Values estimated by a neural network for real and hypothetical materials (not first-principles results):

Formula, Space group, System, Functional, Result
Mg6ScGa(BO3)6, R-3, -, ML-r2SCAN, "Tr(κ_L)/3 of the isotopically pure material at room temperature (BTE, r2SCAN functional) 8.4 W/m-K"
AlGeS, "R-3m, rhombohedral", 300 K, ML-r2SCAN+rVV10, lattice thermal conductivity κ_pure of isotopically pure material 22.6 W/m-K
Bi6MoO12, "P21, monoclinic", 300 K, ML-r2SCAN, lattice thermal conductivity κ_pure of isotopically pure material 0.99 W/m-K
ZnMnCrO6, "P-31c, trigonal", 300 K, ML-r2SCAN+U, lattice thermal conductivity κ_pure of isotopically pure material 6.8 W/m-K
KBO2, R-3c, at 300 K, ML-r2SCAN, lattice thermal conductivity κ_pure of isotopically pure material 0.97 W/m-K
Zn3In3Ga3GeS13, "C2/c, monoclinic", -, ML-r2SCAN+rVV10, "Tr(κ_L)/3 of the isotopically pure material at room temperature (BTE, r2SCAN functional) 1.60 W/m-K"
AgCrF4, "Ama2, orthorhombic", 300 K, ML-r2SCAN+U, lattice thermal conductivity κ_pure of isotopically pure material 1.29 W/m-K
KSi3As3, "Pbam, orthorhombic", -, ML-r2SCAN+rVV10, "Tr(κ_L)/3 of the isotopically pure material at room temperature (BTE, r2SCAN functional) 2.87 W/m-K"